Predictions of a model fitted to DFT for known or invented materials (not calculations)

| crystal | method | remark | predicted Tauc gap [eV] |
|---|---|---|---|
| a-Ti–Hf–W–Mg–O (15.9 at.% Ti, 11.9 at.% Hf, 3 at.% W, 2.3 at.% Mg and 66.9 at.% O) | ML-r2SCAN with HSE06's shift | a learned potential made the glass; this method failed a lab check | 4.1 |
| a-GeSiSe (atomic ratio Ge:Si:Se = 48:18:34) | ML-r2SCAN with HSE06's shift | a learned potential made the glass; this method failed a lab check | 0.8 |
| a-Te–Ge–Si–O (18.3 at.% Te, 8 at.% Ge, 7 at.% Si and 66.7 at.% O) | ML-r2SCAN with HSE06's shift | a learned potential made the glass; this method failed a lab check | 3.8 |
| a-Ge–Al–P–O (22.5 at.% Ge, 10.1 at.% Al, 2.1 at.% P and 65.3 at.% O) | ML-r2SCAN with HSE06's shift | a learned potential made the glass; this method failed a lab check | 4.7 |
| a-Ti–Al–O (25.2 at.% Ti, 9.8 at.% Al and 65 at.% O) | ML-r2SCAN with HSE06's shift | a learned potential made the glass; this method failed a lab check | 4.1 |
| a-AgInTe (atomic ratio Ag:In:Te = 16:9:75) | ML-r2SCAN with HSE06's shift | a learned potential made the glass; this method failed a lab check | 0.4 |
| a-Ta–La–Si–O (20.6 at.% Ta, 7.5 at.% La, 3.1 at.% Si and 68.8 at.% O) | ML-r2SCAN with HSE06's shift | a learned potential made the glass; this method failed a lab check | 4.9 |
| a-Zr–Al–Si–In–O (14.4 at.% Zr, 12.3 at.% Al, 5.1 at.% Si, 4.3 at.% In and 63.9 at.% O) | ML-r2SCAN with HSE06's shift | a learned potential made the glass; this method failed a lab check | 5.2 |
| a-SnSeS (atomic ratio Sn:Se:S = 14:76:10) | ML-r2SCAN with HSE06's shift | a learned potential made the glass; this method failed a lab check | 1.4 |
| amorphous Ge42Sb21S37 | ML-r2SCAN with HSE06's shift | a learned potential made the glass; this method failed a lab check | 0.5 |
| amorphous Si64La29Ta7 oxide | ML-r2SCAN with HSE06's shift | a learned potential made the glass; this method failed a lab check | 6.0 |
| amorphous Si83K17 oxide | ML-r2SCAN with HSE06's shift | a learned potential made the glass; this method failed a lab check | 6.9 |
| a-Si–Al–O–N (21.9 at.% Si, 17.9 at.% Al, 39.8 at.% O and 20.5 at.% N) | ML-r2SCAN with HSE06's shift | a learned potential made the glass; this method failed a lab check | 5.4 |
| amorphous Si43B40Ca17 oxide | ML-r2SCAN with HSE06's shift | a learned potential made the glass; this method failed a lab check | 7.1 |
| a-Ta–Hf–Mg–O (21.9 at.% Ta, 5.3 at.% Hf, 3.7 at.% Mg and 69.1 at.% O) | ML-r2SCAN with HSE06's shift | a learned potential made the glass; this method failed a lab check | 4.8 |
| a-GeAsSe (atomic ratio Ge:As:Se = 23:18:59) | ML-r2SCAN with HSE06's shift | a learned potential made the glass; this method failed a lab check | 1.5 |
| a-Ta–Al–Ga–O (18.6 at.% Ta, 12.1 at.% Al, 2 at.% Ga and 67.4 at.% O) | ML-r2SCAN with HSE06's shift | a learned potential made the glass; this method failed a lab check | 4.9 |
| a-In–W–Zn–Ga–O (15.2 at.% In, 9.6 at.% W, 6 at.% Zn, 4.6 at.% Ga and 64.5 at.% O) | ML-r2SCAN with HSE06's shift | a learned potential made the glass; this method failed a lab check | 3.7 |
| amorphous Si84Ba16 oxynitride with 16% N | ML-r2SCAN with HSE06's shift | a learned potential made the glass; this method failed a lab check | 5.6 |
| a-InTeSe (atomic ratio In:Te:Se = 27:34:39) | ML-r2SCAN with HSE06's shift | a learned potential made the glass; this method failed a lab check | 0.9 |
| a-Pb–La–Ge–Nb–O (13.1 at.% Pb, 10 at.% La, 9.6 at.% Ge, 5.8 at.% Nb and 61.6 at.% O) | ML-r2SCAN with HSE06's shift | a learned potential made the glass; this method failed a lab check | 3.7 |
| amorphous Nb53Zn25Hf22 oxide | ML-r2SCAN with HSE06's shift | a learned potential made the glass; this method failed a lab check | 4.3 |
| a-GeSbTe (atomic ratio Ge:Sb:Te = 19:26:55) | ML-r2SCAN with HSE06's shift | a learned potential made the glass; this method failed a lab check | 0.6 |
| a-GeSbSe (atomic ratio Ge:Sb:Se = 36:37:27) | ML-r2SCAN with HSE06's shift | a learned potential made the glass; this method failed a lab check | 0.3 |